Machine-learning estimates, not calculations

[estimated HSE06] monoclinic hafnium(IV) oxide, Cu–Al complex (Cu_Hf–Al_Hf): pairing energy (positive means attraction) for Al_Hf′ + Cu_Hf′ -> (Al_Hf–Cu_Hf)′′ = 0.59 eV
[ML-estimated HSE06] diamond-cubic germanium (space group Fd3̄m, No. 227), Li–Co complex (Liᵢ–Coᵢ): pairing energy (positive means attraction) for Coᵢ• + Liᵢ• -> (Coᵢ–Liᵢ)•• = -0.18 eV
[ML-HSE06] bixbyite diindium trioxide (space group Ia3̄, No. 206), vacancy–Zn complex (V_In–Zn_In): pairing energy (positive means attraction) for Fermi energy at mid-gap = 0.8 eV
[ML-estimated HSE06] 4H-carborundum, S–S complex (S_Si–S_C): pairing energy (positive means attraction) for Fermi energy at mid-gap = 0.26 eV
[ML-predicted HSE06] theta-aluminum(III) oxide, O–O complex (O_Al–O_Al): pairing energy (positive means attraction) for neutral defects = 1.97 eV
[ML-estimated HSE06] β-trisilicon tetranitride, Li–As complex (Li_Si–As_N): pairing energy (positive means attraction) for As_N× + Li_Si′ -> (As_N–Li_Si)′ = 3.33 eV
[ML-HSE06] wurtzite AlN (space group P63mc), P on N's site next to a vacancy of N: pairing energy (positive means attraction) for P_N× + V_N• -> (P_N–V_N)• = 0.39 eV
[ML-predicted HSE06] ordered Hf₀.₅Zr₀.₅O₂ (space group Pc, No. 7), Zr–Na complex (Zrᵢ–Naᵢ), ordered alloy structure: pairing energy (positive means attraction) for Naᵢ• + Zrᵢ•• -> (Naᵢ–Zrᵢ)••• = -0.11 eV